Estimated by a model fitted to DFT

We ran ML-estimated r2SCAN+rVV10 on Pt$_{5}$Se$_{4}$(001) deposited on LaRh$_{2}$(110) and found that its ideal work of separation (W$_{sep}$) is 2.5 J/m^2.
We ran ML-estimated r2SCAN+rVV10 on Mo$_{3}$Ga(100) deposited on Ti$_{2}$InN(0001) and found that its ideal work of separation (W$_{sep}$) is 4.6 J/m^2.
When Pt$_{2}$Ge$_{3}$(100) deposited on V$_{3}$B$_{4}$(112) is calculated with ML-estimated r2SCAN+rVV10, the ideal work of separation (W$_{sep}$) is 3.1 J/m^2.
We ran ML-estimated r2SCAN+rVV10 on P-3m1 MgBr2(0001) on R-3m RbDyO2(10-14) and found that its ideal work of separation (W$_{sep}$) is 0.3 J/m^2.
When hexagonal La(0001) deposited on monoclinic MoO$_{2}$(10$\bar{1}$) is calculated with ML-estimated r2SCAN+rVV10, the ideal work of separation (W$_{sep}$) is 3.2 J/m^2.
We ran ML-estimated r2SCAN+rVV10 on CoSi(100) deposited on BaHBr(001) (remark: this method failed a lab check: work of separation) and found that its ideal work of separation (W$_{sep}$) is 0.7 J/m^2.
We ran ML-estimated r2SCAN+rVV10 on CdF$_{2}$(111) deposited on RuSi(100) and found that its ideal work of separation (W$_{sep}$) is 1.1 J/m^2.
When I4/mcm Pt3Ge(112) on P4/nmm SnO(001) is calculated with ML-estimated r2SCAN+rVV10 (remark: this method failed a lab check: work of separation), the ideal work of separation (W$_{sep}$) is 1.8 J/m^2.
When Fm-3m Co2FeSi(100) on F-43m TmNiSb(100) is calculated with ML-estimated r2SCAN+rVV10 (remark: this method failed a lab check: work of separation), the ideal work of separation (W$_{sep}$) is 3.2 J/m^2.
When Fd-3m LaNi2(110) on Fd-3m Y2Ti2O7(110) is calculated with ML-estimated r2SCAN+rVV10 (remark: this method failed a lab check: work of separation), the ideal work of separation (W$_{sep}$) is 1.5 J/m^2.
We ran ML-estimated r2SCAN+rVV10 on the interface between Os(0001) and TiO2-terminated SrTiO$_{3}$(001) (remark: this method failed a lab check: a work of adhesion's change between two substrates) and found that its separation work is 1.7 J/m^2.
When AgYTe$_{2}$(100) deposited on LuN(100) is calculated with ML-estimated r2SCAN+rVV10, the ideal work of separation (W$_{sep}$) is 0.4 J/m^2.
When AlN(11$\bar{2}$0) deposited on CrSBr(001) is calculated with ML-estimated r2SCAN+rVV10, the ideal work of separation (W$_{sep}$) is 0.3 J/m^2.
We ran ML-estimated r2SCAN+rVV10 on TaIr$_{3}$(111) deposited on Ta$_{3}$AlC$_{2}$(0001) and found that its ideal work of separation (W$_{sep}$) is 5.9 J/m^2.
When Fd-3m SrPd2(110) on P21/c SrNb2O6(010) is calculated with ML-estimated r2SCAN+rVV10 (remark: this method failed a lab check: work of separation), the ideal work of separation (W$_{sep}$) is 1.2 J/m^2.
When Immm V3B4(112) on C2/m Nb6C5(110) is calculated with ML-estimated r2SCAN+rVV10, the ideal work of separation (W$_{sep}$) is 3.9 J/m^2.
We ran ML-estimated r2SCAN+rVV10 on Zn(0001) deposited on NbAu$_{2}$(10$\bar{1}$1) and found that its ideal work of separation (W$_{sep}$) is 2.4 J/m^2.
When PtSi(100) deposited on NbGa$_{3}$(101) is calculated with ML-estimated r2SCAN+rVV10, the ideal work of separation (W$_{sep}$) is 3.1 J/m^2.
When P63/mmc ZrNi3(0001) on P42/mnm FeGa3(111) is calculated with ML-estimated r2SCAN+rVV10 (remark: this method failed a lab check: work of separation), the ideal work of separation (W$_{sep}$) is 3.2 J/m^2.
When Hf$_{3}$Ge(110) deposited on body-centered cubic W(110) is calculated with ML-estimated r2SCAN+rVV10, the ideal work of separation (W$_{sep}$) is 5.1 J/m^2.
We ran ML-estimated r2SCAN+rVV10 on YZn(100) deposited on rock-salt NbN(100) and found that its ideal work of separation (W$_{sep}$) is 2.6 J/m^2.
When Pnnm PtGe2(101) on P63/mmc MnBi(10-10) is calculated with ML-estimated r2SCAN+rVV10, the ideal work of separation (W$_{sep}$) is 1.5 J/m^2.
We ran ML-estimated r2SCAN+rVV10 on Mo(111) deposited on NaHoS$_{2}$(0001) (remark: this method failed a lab check: work of separation) and found that its ideal work of separation (W$_{sep}$) is 1.4 J/m^2.
When Os(10$\bar{1}$0) deposited on rhombohedral MoS$_{2}$(0001) is calculated with ML-estimated r2SCAN+rVV10 (remark: this method failed a lab check: work of separation), the ideal work of separation (W$_{sep}$) is 1.5 J/m^2.